Approximate values from a learned model for materials that may not exist.

[ML-HSE06 + SOC] Al₀.₆₈₇₅In₀.₃₁₂₅N/Ga₀.₆₈₇₅Al₀.₃₁₂₅N interface grown on GaN(0001) (remark: this method failed a lab check): hole barrier from the first layer into the second = 0.21 eV
[ML-RPBE] TaBe(111) (Cmcm): adsorption energy of N by RPBE = -2.14 eV
[ML-r2SCAN, quasi-harmonic to first order] Ce₃Ga₂S₂ (R3̄m): mean linear thermal expansion at 300 K by r2SCAN = 12.2 10⁻⁶/K
[ML-HSE] Al₀.₅₇Si₀.₃₄Ta₀.₀₉O₁.₀₇₁N₀.₄₅₉ glass (remark: a learned potential made the glass): predicted gap with tail states = 4.03 eV
[ML-HSE] Pt₃Se₄O₁₀F₂(111̄) (C2/m), from the bulk band edges: ionization potential = 6.73 eV
[ML-r²SCAN] Cr₂VZr₂O₁₂(100) (Pbcn): work function = 6.49 eV
[ML-HSE06 + SOC] Zn₀.₅Hg₀.₅S/Ga₀.₂₅Al₀.₇₅As interface grown on Zn₀.₆₂₅Cd₀.₃₇₅Se(001) (remark: this method failed a lab check): electron barrier from the first layer into the second = 1.04 eV
[ML-r2SCAN+rVV10] amorphous Si56C31H7O6 at 2.713 g/cm³ (remark: a learned potential made the glass): formation energy = -0.10 eV/atom
[ML-r²SCAN] Ho6Zn23 (Fm-3m), (111) surface: surface energy = 1.33 J/m²
[ML-r²SCAN] Cs₂PuO₅(212) (P4/mmm): ionization potential = 4.24 eV
[ML-HSE] Lu₂TiO₅ (P1): predicted band gap = 4.72 eV
[ML-r²SCAN] ZrTiPdCu(110) (P4mm): work function = 4.05 eV